Estimates, from a fitted model

ML-estimated volume per atom [Å³]:
HfMgSn intermetallic, 21.6
B2 Eu2 Na2 O10 S1, 11.85
Ca6IrO12, 13.16
Hf0.94Se0.06S3, 20.5
Bi2 K4 N1 O15 V3, 16.16
Gd2 O5 Ru2 Se2, 14.66
Ag1 F3 N1 O4 (Pbca), 14.02
Sr3Eu2B4S11.92Si0.08, 21.4